{"formula": "tetragonal Rb₂SrSnBr₆", "sg": "P4/mmm", "xc": "ML-r2SCAN+rVV10", "me* [m_e]": 0.257}
{"formula": "monolayer Bi2Se3 on Co(0001)", "xc": "ML-r2SCAN+rVV10", "ideal work of separation (unrelaxed) [J/m2]": 1.94}
{"formula": "Ga₀.₄₃₇₅Al₀.₅₆₂₅Sb/Al₀.₆₂₅Ga₀.₃₇₅As₀.₅Sb₀.₅ (substrate: GaSb(001))", "xc": "ML-HSE06 + spin-orbit coupling", "remark": "this method failed a lab check", "conduction-band offset (Al₀.₆₂₅Ga₀.₃₇₅As₀.₅Sb₀.₅ minus Al₀.₅₆₂₅Ga₀.₄₃₇₅Sb) [eV]": -0.27}
{"formula": "amorphous Zr49Co35Ti16 oxide", "xc": "ML-r2SCAN with HSE06's shift", "remark": "a learned potential made the glass; this method failed a lab check", "predicted Tauc optical gap [eV]": 4.14}
{"formula": "cubic Au₇Se (331)", "sg": "Fm3̄m", "xc": "ML-r²SCAN", "surface energy σ [J/m2]": 0.68}
{"formula": "amorphous Ta₀.₇₈Ge₀.₂₂ alloy", "xc": "ML-r2SCAN+rVV10", "remark": "a learned potential made the glass", "material density [g/cc]": 14.67}
{"formula": "triclinic Sr₂CaZn₃N₄", "sg": "P1̄", "case": "point defect v_N", "xc": "ML-DD-RSH-CAM", "remark": "further charges may be stable", "trap level Et − Ev (+1/0) [eV]": 2.19}
{"formula": "Ga₀.₆₈₇₅In₀.₃₁₂₅As/GaSb₀.₄₃₇₅P₀.₅₆₂₅ (substrate: GaAs(001))", "xc": "ML-HSE06 + spin-orbit coupling", "remark": "this method failed a lab check", "conduction-band offset (GaP₀.₅₆₂₅Sb₀.₄₃₇₅ minus In₀.₃₁₂₅Ga₀.₆₈₇₅As) [eV]": 0.65}
{"formula": "amorphous Y48H36Si16 oxide", "xc": "ML-r²SCAN", "remark": "a learned potential made the glass", "static relative permittivity": 12.7}
{"formula": "Cd₀.₃₁₂₅Hg₀.₆₈₇₅Te/Mg₀.₄₃₇₅Cd₀.₅₆₂₅Te (substrate: MgTe(001))", "xc": "ML-HSE06 + spin-orbit coupling", "remark": "this method failed a lab check", "valence-band offset (Hg₀.₆₈₇₅Cd₀.₃₁₂₅Te minus Cd₀.₅₆₂₅Mg₀.₄₃₇₅Te) [eV]": 0.63}
{"formula": "triclinic C₁₄H₂₈Co₃N₆O₂₀P₄", "sg": "P1̄", "case": "neutral point defect v_N, nitrogen chemical potential at its upper limit", "xc": "ML-r2SCAN+rVV10", "formation energy [eV]": 2.13}
{"formula": "trigonal CdCoPuO₆", "sg": "P3̄1c", "xc": "ML-HSE", "electronic dielectric constant": 5.94}
{"formula": "hexagonal V₂AlC(0001) on α-CdP₂(100)", "xc": "ML-r2SCAN+rVV10 with HSE06 band edges", "remark": "this method failed a lab check", "electron barrier height [eV]": 0.94}
{"formula": "triclinic Er₃AuS₆", "sg": "P1̄", "case": "calculated at 300 K", "xc": "ML-r²SCAN", "isotopically pure κph [W m⁻¹ K⁻¹]": 3.6}
{"formula": "amorphous Se80Ta20 oxynitride with 23% N", "xc": "an ML model of a learned potential", "mass density ρm [g/cc]": 4.59}
{"formula": "hexagonal Sc₃Pd₂Al₉", "sg": "P6̄m2", "xc": "ML-r²SCAN", "incompressibility [GPa]": 103}